Surrogate-model predictions

* Fm-3m Pt(110) on P-6m2 WC(10-10): ML-predicted r2SCAN+rVV10 work of separation (WoS) 4.8 J/m²
* BaTe₂(101) (I4/mcm)/BaTiF₆(11-20) (R-3m) interface: ML-predicted r2SCAN+rVV10 work of separation (WoS) 0.5 J/m²
* P4/mmm TiAl(110) on Pnnm In4Se3(100): ML-predicted r2SCAN+rVV10 (remark: this method failed a lab check: work of separation) work of separation (WoS) 1.8 J/m²
* P42/ncm AuI(001) on P-3m1 Ba5Ta4O15(0001): ML-predicted r2SCAN+rVV10 work of separation (WoS) 0.3 J/m²
* TiB₂(10-11) (P6/mmm)/Mg(0001) (P6₃/mmc) interface: ML-predicted r2SCAN+rVV10 work of separation (WoS) 2.3 J/m²
* interface between Al(001) and B-ended W₂B(001): ML-predicted r2SCAN+rVV10 (remark: this method has passed no lab check, and failed one on pairs that react) interfacial cleavage energy 3.1 J/m²
* W₂C(111) (Pbcn)/MoTe₂(001) (P2₁/m) interface: ML-predicted r2SCAN+rVV10 work of separation (WoS) 1.7 J/m²
* Ir₂P(110) (Fm-3m)/MgGeP₂(110) (I-42d) interface: ML-predicted r2SCAN+rVV10 (remark: this method failed a lab check: work of separation) work of separation (WoS) 2.7 J/m²
* CrN(100) (Fm-3m)/CuRhO₂(01-12) (R-3m) interface: ML-predicted r2SCAN+rVV10 work of separation (WoS) 2.8 J/m²
* P6/mmm TaB2(10-12) on P4/nmm InBi(001): ML-predicted r2SCAN+rVV10 work of separation (WoS) 1.7 J/m²
* ScNi₂(111) (Fd-3m)/SrTl(111) (Pm-3m) interface: ML-predicted r2SCAN+rVV10 work of separation (WoS) 2.1 J/m²
* Ti₂N(110) (P4₂/mnm)/Te(10-10) (P3₁21) interface: ML-predicted r2SCAN+rVV10 (remark: this method failed a lab check: work of separation) work of separation (WoS) 3.4 J/m²
* ZrTe₂(0001) (P-3m1)/Ca₃SiO(110) (Pnma) interface: ML-predicted r2SCAN+rVV10 (remark: this method failed a lab check: work of separation) work of separation (WoS) 1 J/m²
* Fm-3m Rb2SnCl6(111) on R3m InSe(0001): ML-predicted r2SCAN+rVV10 work of separation (WoS) 0.2 J/m²
* ScB₂(0001) (P6/mmm)/NdCd(100) (Pm-3m) interface: ML-predicted r2SCAN+rVV10 work of separation (WoS) 4.1 J/m²
* Fdd2 Y3Ge5(011) on I-42d CdSnP2(100): ML-predicted r2SCAN+rVV10 (remark: this method failed a lab check: work of separation) work of separation (WoS) 1.3 J/m²
* YGa₂(0001) (P6/mmm)/ZrO₂(110) (Fm-3m) interface: ML-predicted r2SCAN+rVV10 (remark: this method failed a lab check: work of separation) work of separation (WoS) 2.2 J/m²
* ScAs(100) (Fm-3m)/W(110) (Im-3m) interface: ML-predicted r2SCAN+rVV10 work of separation (WoS) 2.8 J/m²
* PtCoO₂(01-12) (R-3m)/PtIn₂(110) (Fm-3m) interface: ML-predicted r2SCAN+rVV10 work of separation (WoS) 1.9 J/m²
* Ir(100) (Fm-3m)/VFeSb(100) (F-43m) interface: ML-predicted r2SCAN+rVV10 (remark: this method failed a lab check: work of separation) work of separation (WoS) 4.3 J/m²
* Li(110) (Im-3m)/W₅Si₃(101) (I4/mcm) interface: ML-predicted r2SCAN+rVV10 work of separation (WoS) 2.2 J/m²
* I4/mmm Bi2O2Te(101) on R-3m RbDyO2(0001): ML-predicted r2SCAN+rVV10 work of separation (WoS) 0.3 J/m²
* I4/mcm TiSb2(101) on I41/a BaWO4(101): ML-predicted r2SCAN+rVV10 (remark: this method failed a lab check: work of separation) work of separation (WoS) 0.7 J/m²
* Pm-3m HoRh(110) on R-3m KLaO2(10-14): ML-predicted r2SCAN+rVV10 (remark: this method failed a lab check: work of separation) work of separation (WoS) 0.9 J/m²
* TaO₂(110) (P4₂/mnm)/ScAl₃(100) (Pm-3m) interface: ML-predicted r2SCAN+rVV10 work of separation (WoS) 2 J/m²
* ZnPdF₆(0001) (R-3)/TeO₃(0001) (R-3c) interface: ML-predicted r2SCAN+rVV10 work of separation (WoS) 1.5 J/m²
* Pd₂Si(11-21) (P-62m)/TaB₂(0001) (P6/mmm) interface: ML-predicted r2SCAN+rVV10 work of separation (WoS) 4 J/m²
* CaF₂(110) (Fm-3m)/Cu₃TaSe₄(110) (P-43m) interface: ML-predicted r2SCAN+rVV10 work of separation (WoS) 0.6 J/m²
* ZrIr₃(110) (Pm-3m)/Ta₅B₆(010) (Cmmm) interface: ML-predicted r2SCAN+rVV10 work of separation (WoS) 6 J/m²
* interface between Zr(0001) and rutile-structured GeO₂(101): ML-predicted r2SCAN+rVV10 (remark: this method failed a lab check: a work of adhesion's change between two substrates) interfacial cleavage energy 5.9 J/m²
* AlInP₂(100) (P-4m2) [zincblende (110)]/LaCuOS(102) (P4/nmm) interface: ML-predicted r2SCAN+rVV10 work of separation (WoS) 1.1 J/m²
* Sc₅Ge₃(0001) (P6₃/mcm)/BaZnOS(011) (Cmcm) interface: ML-predicted r2SCAN+rVV10 (remark: this method failed a lab check: work of separation) work of separation (WoS) 1.9 J/m²